Output of a DFT surrogate for possibly hypothetical materials (not simulated directly).

ML-r²SCAN with HSE06's shift run on a-As5Ge15S65Se15 (remark: a learned potential made the glass; this method failed a lab check) finished: predicted Tauc gap = 2.23 eV
ML-r²SCAN with HSE06's shift run on amorphous N55Al26P19 oxide (remark: a learned potential made the glass; this method failed a lab check) finished: predicted Tauc gap = 4.75 eV